# Learned estimates of DFT results for possibly hypothetical materials (not simulated directly)

* MnSn in No. 198: ML-r²SCAN ΘD from the first moment of the phonon DOS 247 K
* Ta2B in Pnma: ML-r²SCAN ΘD from the first moment of the phonon DOS 530 K
* Zn2Rh5GaB2 in No. 127: ML-r²SCAN ΘD from the first moment of the phonon DOS 444 K
* MnCl2 in No. 166: ML-r²SCAN+U+rVV10 ΘD from the first moment of the phonon DOS 322 K
* MgSnSbP in No. 24: ML-r²SCAN+rVV10 ΘD from the first moment of the phonon DOS 350 K
* Co2NbZn in No. 225: ML-r²SCAN ΘD from the first moment of the phonon DOS 369 K
* Ga2IrO6 in No. 136: ML-r²SCAN ΘD from the first moment of the phonon DOS 754 K
* Cr8In2As in P4/mmm: ML-r²SCAN ΘD from the first moment of the phonon DOS 323 K
* Y3ThSn12 in Cm: ML-r²SCAN ΘD from the first moment of the phonon DOS 182 K
* MgSb2Se2S2 in C2/m: ML-r²SCAN ΘD from the first moment of the phonon DOS 304 K
* Rb3Co(CN)6 in No. 14: ML-r²SCAN ΘD from the first moment of the phonon DOS 962 K
* MnGe in No. 198: ML-r²SCAN ΘD from the first moment of the phonon DOS 313 K
* YZr3F15 in No. 167: ML-r²SCAN ΘD from the first moment of the phonon DOS 559 K
* Ni5NbO6 in C2/m: ML-r²SCAN+U ΘD from the first moment of the phonon DOS 606 K
* In3Br4F2 in No. 52: ML-r²SCAN+rVV10 ΘD from the first moment of the phonon DOS 258 K
* LiZr8NbN10 in I4/m: ML-r²SCAN ΘD from the first moment of the phonon DOS 661 K